Neural-network predictions for possibly hypothetical materials

[ML-r2SCAN meta-GGA] ScPd5Au4 (space group Cmmm): bulk modulus = 162 GPa
[ML-r2SCAN meta-GGA] Zr2Mn3Ir (space group R-3m): predicted band gap = 0.00 eV
[ML-r²SCAN+rVV10] TlPF6 (space group R-3), (0001) surface: surface energy = 0.19 J/m2
[ML-r2SCAN meta-GGA] RbLaMgTe3 (space group Cmcm): electronic permittivity by r2SCAN = 5.31
[ML-r²SCAN on a learned potential's paths] Ba4HfO6 (space group R-3c), O migration by the vacancy mechanism, charge: -2, path: the easiest: migration barrier = 0.56 eV
[ML-r²SCAN on a learned potential's paths] Ti9Nb3Pt2Se4 (space group P63mc), Se migration by the vacancy mechanism, path: the easiest: migration barrier = 2.28 eV
[ML-r²SCAN with HSE06 band edges] trigonal SrCa2O3 (strontium calcium oxide) (space group P-3m1, no. 164), N_{O}, at the chemical potential limit most favorable to the defect (remark: further charges may be stable): formation energy with Fermi level in mid gap = 1.12 eV
[an ML model of the study of adsorption in HSE06 (starting from r²SCAN's structures)] triclinic Sn13S2 (tin sulfide) (space group P-1, no. 2), (0 0 1) surface plane: adsorption energy of N by HSE06 = 1.26 eV
[an ML model of the study of a defect (r²SCAN, against HSE06's band edges)] monoclinic K2CaCeO4 (potassium calcium cerium oxide) (space group P2/m, no. 10), N_{O} (remark: further charges may be stable): defect's formation energy in mid-gap, under the growth that favours it = 2.57 eV
[ML-r²SCAN+rVV10] amorphous Si75Ba15Ge10 oxide (remark: a learned potential made the glass): Young's modulus = 57 GPa
[an ML model of the study of adsorption in HSE06+D4 (starting from r²SCAN's structures)] LaIn2Ga3 (space group P6/mmm), (10-10) surface: adsorption energy of O by HSE06+D4 = -0.95 eV
[ML-r2SCAN meta-GGA] tetragonal TaNb4Sb4 (tantalum niobium antimonide) (space group I4/m, no. 87): bulk modulus = 102 GPa
[ML-HSE06 on a learned potential's paths] cubic Y2O3 (yttrium oxide) (space group Ia-3, no. 206), O vacancy diffusion, ion charge: -2, path: the easiest: migration barrier = 0.97 eV
[ML-r²SCAN+rVV10] amorphous Sb14In10S76 (remark: a learned potential made the glass): formation energy = -0.15 eV/atom
[ML-r²SCAN+rVV10] rhombohedral Y3Lu3In4O15 (yttrium lutetium indium oxide) (space group R3, no. 146), (0001) surface plane: surface energy = 1.30 J/m2
[ML-r²SCAN+rVV10 with HSE06 band edges] cubic cobalt monosilicide (110)/cubic cesium bromide (110) stack (remark: this method failed a lab check): electron barrier = 2.80 eV
[ML-r2SCAN meta-GGA] Ti5Ge3 in contact with silicon(001): interface energy = 0.71 J/m²
[an ML model of a dielectric-dependent hybrid+SOC] β-(Al0.25Ga0.75)2O3/β-(Al0.625Ga0.375)2O3 heterostructure, coherently strained to (−201)-oriented β-AlGaO3 (remark: this method failed a lab check): electron barrier from the first layer into the second = 0.73 eV
[ML-r²SCAN+rVV10] monoclinic Cd2As4SO13 (2 1 0) surface (space group P2, no. 3): ionization energy = 7.42 eV
[ML-r2SCAN meta-GGA] C17H11N5O2 (space group P-1), at 300 K: isotopically pure lattice thermal conductivity = 1.77 W/(m K)
[ML-r2SCAN meta-GGA] rhombohedral Er10Zr5Se2S3 (space group R-3m, no. 166) (remark: 4f levels left out): predicted band gap = 0.00 eV
[ML-r2SCAN meta-GGA] CsBO2 (space group R-3c), (11-20) surface: surface energy = 0.22 J/m2
[ML-r²SCAN with HSE06 band edges] cobalt disilicide in contact with c-BN(001) (remark: this method failed a lab check): electron barrier = 3.12 eV
[ML-r2SCAN meta-GGA] Hf impurity in Ta at T = 700 K: free energy of segregation to grain boundaries = -0.44 eV